Learned estimates of DFT results for materials that may not exist

non-crystalline Bi27.2Zn16O56.8 was studied in ML-r2SCAN+rVV10 (remark: a learned potential made the glass), where its gravimetric density equals 7.73 g/cc.
Within ML-r2SCAN+rVV10, amorphous Hf57Sc34Si9 oxide (remark: a learned potential made the glass) is found to have a gravimetric density of 7.15 g/cc.
Within ML-r2SCAN+rVV10, amorphous Te59Se23Al9Nb9 oxide (remark: a learned potential made the glass) is found to have a gravimetric density of 5.05 g/cc.
Within ML-r2SCAN+rVV10, non-crystalline NbGeB (atomic ratio Nb:Ge:B = 52:44:4) (remark: a learned potential made the glass) is found to have a gravimetric density of 7.53 g/cc.
amorphous Nb60W40 oxide was studied in ML-r2SCAN+rVV10 (remark: a learned potential made the glass), where its gravimetric density equals 4.43 g/cc.
a-CoFeB (atomic ratio Co:Fe:B = 72:17:11) was studied in ML-r2SCAN (remark: a learned potential made the glass), where its gravimetric density equals 8.38 g/cc.
non-crystalline SbSe (atomic ratio Sb:Se = 78:22) was studied in ML-r2SCAN+rVV10 (remark: a learned potential made the glass), where its gravimetric density equals 5.94 g/cc.
Within ML-r2SCAN+rVV10, non-crystalline Ti–Si–O–N (23.4 at.% Ti, 13.7 at.% Si, 40.3 at.% O and 22.6 at.% N) (remark: a learned potential made the glass) is found to have a gravimetric density of 3.54 g/cc.
non-crystalline Hf28.3Si3.4Y2O66.3 was studied in ML-r2SCAN+rVV10 (remark: a learned potential made the glass), where its gravimetric density equals 8.57 g/cc.
non-crystalline Zr23.4Zn14.9O61.7 was studied in ML-r2SCAN+rVV10 (remark: a learned potential made the glass), where its gravimetric density equals 5.55 g/cc.
Within ML-r2SCAN+rVV10, non-crystalline GaSiPSe (atomic ratio Ga:Si:P:Se = 26:11:42:21) (remark: a learned potential made the glass) is found to have a gravimetric density of 3.88 g/cc.
non-crystalline GeSbSe (atomic ratio Ge:Sb:Se = 13:62:25) was studied in ML-r2SCAN+rVV10 (remark: a learned potential made the glass), where its gravimetric density equals 5.73 g/cc.
non-crystalline Ti21.6Mg11.9Ge3.7O62.7 was studied in ML-r2SCAN+rVV10 (remark: a learned potential made the glass), where its gravimetric density equals 3.79 g/cc.
non-crystalline Al20Ti7.9Sr7.9Hf3.5O60.7 was studied in ML-r2SCAN+rVV10 (remark: a learned potential made the glass), where its gravimetric density equals 4.19 g/cc.
Within ML-r2SCAN+rVV10, non-crystalline Ta19.6Y12.5O67.8 (remark: a learned potential made the glass) is found to have a gravimetric density of 7.12 g/cc.
non-crystalline GaGeSbTe (atomic ratio Ga:Ge:Sb:Te = 33:8:19:40) was studied in ML-r2SCAN+rVV10 (remark: a learned potential made the glass), where its gravimetric density equals 5.56 g/cc.
Within ML-r2SCAN+rVV10, non-crystalline GeTeSe (atomic ratio Ge:Te:Se = 3:86:11) (remark: a learned potential made the glass) is found to have a gravimetric density of 5.59 g/cc.
Within ML-r2SCAN+rVV10, non-crystalline B29Si9.2O61.8 (remark: a learned potential made the glass) is found to have a gravimetric density of 2.05 g/cc.
Within ML-r2SCAN+rVV10, amorphous Nb49Au27Ta24 oxide (remark: a learned potential made the glass) is found to have a gravimetric density of 6.12 g/cc.
non-crystalline GeSbTe (atomic ratio Ge:Sb:Te = 12:33:55) was studied in ML-r2SCAN+rVV10 (remark: a learned potential made the glass), where its gravimetric density equals 5.78 g/cc.
non-crystalline Si–B–O–N (23.9 at.% Si, 12.3 at.% B, 58.7 at.% O and 5.1 at.% N) was studied in ML-r2SCAN+rVV10 (remark: a learned potential made the glass), where its gravimetric density equals 2.12 g/cc.
non-crystalline In23.7Sn9.2La5.3O61.8 was studied in ML-r2SCAN+rVV10 (remark: a learned potential made the glass), where its gravimetric density equals 6.69 g/cc.
amorphous Al17Te22As34Se27 was studied in ML-r2SCAN+rVV10 (remark: a learned potential made the glass), where its gravimetric density equals 4.63 g/cc.
non-crystalline W17.5Ta8.6O73.9 was studied in ML-r2SCAN+rVV10 (remark: a learned potential made the glass), where its gravimetric density equals 5.87 g/cc.
Within ML-r2SCAN+rVV10, amorphous Sb26Ge36Se25Te13 (remark: a learned potential made the glass) is found to have a gravimetric density of 5.38 g/cc.
Within ML-r2SCAN, a-CoZrB (atomic ratio Co:Zr:B = 90:4:6) (remark: a learned potential made the glass) is found to have a gravimetric density of 8.62 g/cc.
amorphous Zr51Co26B23 was studied in ML-r2SCAN (remark: a learned potential made the glass), where its gravimetric density equals 6.84 g/cc.
Within ML-r2SCAN+rVV10, non-crystalline AsTeSe (atomic ratio As:Te:Se = 17:29:54) (remark: a learned potential made the glass) is found to have a gravimetric density of 4.85 g/cc.
Within ML-r2SCAN+rVV10, non-crystalline Al33.9Ge5.1O61 (remark: a learned potential made the glass) is found to have a gravimetric density of 3.47 g/cc.
non-crystalline AlSbSe (atomic ratio Al:Sb:Se = 24:26:50) was studied in ML-r2SCAN+rVV10 (remark: a learned potential made the glass), where its gravimetric density equals 4.59 g/cc.
Within ML-r2SCAN+rVV10, amorphous Zn₀.₆₅Si₀.₃Sn₀.₀₅O₁.₃₅ (remark: a learned potential made the glass) is found to have a gravimetric density of 4.48 g/cc.
Within ML-r2SCAN, amorphous Fe75B10P10La5 (remark: a learned potential made the glass) is found to have a gravimetric density of 7.02 g/cc.